Surrogate-model predictions

When diffusion of the Hf_Si-v_Si complex in CSi (P63mc) (4H, q=+1) is calculated with estimated HSE06, the migration barrier is 5.87 eV. When diffusion of the N_O-v_O complex in HfO2 (P21/c) (monoclinic, q=+1) is calculated with ML-estimated r²SCAN, the migration barrier is 2.31 eV. When N hopping between interstitial positions in Cu2O (Pn-3m) (cuprite, q=+1) is calculated with ML-predicted HSE06, the migration barrier is 1.38 eV. When La migration by the vacancy mechanism in YOF (R-3m) (rhombohedral, on Y's site, paired with a vacancy of Y, charge -3) is calculated with surrogate HSE06, the migration barrier is 3.15 eV. We ran ML-r²SCAN on Be hopping between interstitial positions in C (Fd-3m) (diamond-cubic, q=0) and found that its migration barrier is 1.06 eV. When Cd hopping between interstitial positions in S2W (P63/mmc) (bulk 2H, q=0) is calculated with ML-estimated r²SCAN, the migration barrier is 1.08 eV. We ran surrogate r²SCAN on Fe hopping between interstitial positions in O4SiZr (I41/amd) (zircon-type, q=+2) and found that its migration barrier is 0.48 eV. We ran ML-r²SCAN on Mg migration by the vacancy mechanism in TaN (P-6m2) (WC-type, on N's site, paired with a vacancy of N) and found that its migration barrier is 4.59 eV. When Pt hopping between interstitial positions in CdTe (F-43m) (zinc-blende, q=0) is calculated with ML-estimated HSE06, the migration barrier is 0.66 eV. When diffusion of the I_Te-v_Te complex in TeZn (F-43m) (zinc-blende, q=+1) is calculated with ML-r²SCAN, the migration barrier is 2 eV. When C migration by the interstitial mechanism in La2O3 (P-3m1) (hexagonal, charge 0) is calculated with estimated r²SCAN, the migration barrier is 1.64 eV. We ran ML-predicted HSE06 on Ge migration by the vacancy mechanism in BAs (F-43m) (zinc-blende, on B's site, paired with a vacancy of B, charge +2) and found that its migration barrier is 4.24 eV. When Ta hopping between interstitial positions in SeZn (F-43m) (zinc-blende, q=+4) is calculated with surrogate HSE06, the migration barrier is 1.67 eV. We ran surrogate r²SCAN on diffusion of the Na_In-v_In complex in InP (F-43m) (zinc-blende, q=-5) and found that its migration barrier is 1.75 eV. When Cd hopping between interstitial positions in N2OSi2 (Cmc21) (orthorhombic, q=0) is calculated with estimated r²SCAN, the migration barrier is 0.57 eV. We ran ML-r²SCAN on Ge hopping between interstitial positions in SZn (F-43m) (zinc-blende, q=0) and found that its migration barrier is 0.78 eV. We ran ML-predicted r²SCAN on Ta migration by the interstitial mechanism in ZrO2 (P21/c) (monoclinic, charge 0) and found that its migration barrier is 2.58 eV. When Se hopping between interstitial positions in OZn (P63mc) (wurtzite, q=0) is calculated with ML-predicted r²SCAN, the migration barrier is 0.82 eV. We ran ML-estimated r²SCAN on Sb migration by the interstitial mechanism in CaF2 (Fm-3m) (fluorite-type, charge -1) and found that its migration barrier is 0.73 eV. We ran ML-estimated HSE06 on diffusion of the La_Ga-v_Ga complex in Ga2O3 (C2/m) (β-phase, q=-3) and found that its migration barrier is 2.49 eV. We ran surrogate HSE06 on diffusion of the W_Al-v_Al complex in Al2O3 (C2/m) (θ-phase, q=-2) and found that its migration barrier is 3.11 eV. We ran surrogate r²SCAN on diffusion of the Be_Ge-v_Ge complex in GeO2 (P42/mnm) (rutile, q=-6) and found that its migration barrier is 2.2 eV. When diffusion of the Zn_Si-v_Si complex in CoSi2 (Fm-3m) (fluorite-type) is calculated with ML-r²SCAN, the migration barrier is 1.81 eV. We ran ML-estimated r²SCAN on diffusion of the P_As-v_As complex in AsGa (F-43m) (zinc-blende, q=+3) and found that its migration barrier is 1.99 eV. We ran ML-estimated HSE06 on Cl hopping between interstitial positions in MgO (Fm-3m) (rock-salt, q=-1) and found that its migration barrier is 1.03 eV. When diffusion of the Se_O-v_O complex in HfO4Si (I41/amd) (zircon-type, q=0) is calculated with estimated r²SCAN, the migration barrier is 4.07 eV. We ran surrogate r²SCAN on Au hopping between interstitial positions in Ge (Fd-3m) (diamond-cubic, q=+1) and found that its migration barrier is 0.18 eV. When diffusion of the La_Pt-v_Pt complex in Pt (Fm-3m) (fcc) is calculated with estimated r²SCAN, the migration barrier is 1.97 eV. When W hopping between interstitial positions in O2Ti (I41/amd) (anatase, q=+2) is calculated with ML-predicted HSE06, the migration barrier is 1.95 eV. We ran ML-HSE06 on Mn hopping between interstitial positions in Si (Fd-3m) (diamond-cubic, q=-1) and found that its migration barrier is 0.74 eV. When diffusion of the La_C-v_C complex in CTi (Fm-3m) (rock-salt) is calculated with surrogate r²SCAN, the migration barrier is 5.33 eV. We ran estimated r²SCAN on Sn migration by the interstitial mechanism in GaSb (F-43m) (zinc-blende, charge +1) and found that its migration barrier is 1 eV.